Surrogate-model predictions

alpha-quartz SiO2 [P3221], Al on Si's site next to Te on O's site / ML-estimated HSE06 / binding energy for Fermi energy at the valence band edge (isolated defects minus complex) 4.33 eV
beta-SiC, O_i–Te_Si pair / ML-estimated HSE06 / binding energy for Fermi energy at mid-gap (isolated defects minus complex) -0.01 eV